Q: What does ML-DFT (r2SCAN) give for a (40-1)-oriented UCs2Se3 surface [C2/m, No. 12]?
A: The valence band maximum below the vacuum level is 3.03 eV.

Task: estimate the ML-DFT (r2SCAN) result for a (10-14)-oriented GaBS3 surface [R-3c, No. 167].
Answer: valence band maximum below the vacuum level 6.40 eV

Q: What does ML-DFT (r2SCAN) give for the (001) surface of Ba2BO3Br [P4/nmm]?
A: The valence band maximum below the vacuum level is 6.37 eV.

Q: What does ML-r²SCAN+rVV10 give for the (101) surface of Cs2SbI5 [Pnma]?
A: The valence band maximum below the vacuum level is 5.64 eV.

Q: What does ML-DFT (r2SCAN) give for a (114)-oriented TaThO4 surface [I41/a, No. 88]?
A: The valence band maximum below the vacuum level is 3.46 eV.

Task: estimate the ML-r²SCAN+rVV10 result for a (100)-oriented surface of potassium metaphosphate (KPO3) [Pm-3m, No. 221].
Answer: valence band maximum below the vacuum level 4.50 eV

Q: What does ML-DFT (r2SCAN) give for a (100)-oriented surface of scandium borate (ScBO3) [P21/c, No. 14]?
A: The valence band maximum below the vacuum level is 7.17 eV.

Q: What does ML-DFT (r2SCAN) give for the (10-10) surface of ErHS [P63] (remark: 4f levels left out)?
A: The valence band maximum below the vacuum level is 5.85 eV.

Task: estimate the ML-DFT (r2SCAN) result for a (210)-oriented CdHgRb2Br6 surface [Fm-3m, No. 225].
Answer: valence band maximum below the vacuum level 6.50 eV

Q: What does ML-DFT (r2SCAN) give for the (11-21) surface of Bi2ZnZrO6 [P-3m1]?
A: The valence band maximum below the vacuum level is 5.60 eV.

Task: estimate the ML-r²SCAN+rVV10 result for a (10-10)-oriented surface of magnesium tantalate (MgTa2O6) [R-3, No. 148].
Answer: valence band maximum below the vacuum level 7.72 eV

Task: estimate the ML-DFT (r2SCAN) result for a (111)-oriented surface of copper(I) borate (Cu3BO3) [C2/m, No. 12].
Answer: valence band maximum below the vacuum level 4.95 eV

Task: estimate the ML-r²SCAN+rVV10 result for the (11-20) surface of BiSbSe2S [P-6m2].
Answer: valence band maximum below the vacuum level 5.24 eV

Task: estimate the ML-DFT (r2SCAN) result for a (01-12)-oriented Ca4As2Se surface [R-3m, No. 166].
Answer: valence band maximum below the vacuum level 3.77 eV

Task: estimate the ML-DFT (r2SCAN) result for a (101)-oriented surface of tin dioxide (SnO2) [I-42d, No. 122].
Answer: valence band maximum below the vacuum level 7.93 eV

Task: estimate the ML-DFT (r2SCAN) result for a (100)-oriented Mo2BaRb2O8 surface [C2/c, No. 15].
Answer: valence band maximum below the vacuum level 5.96 eV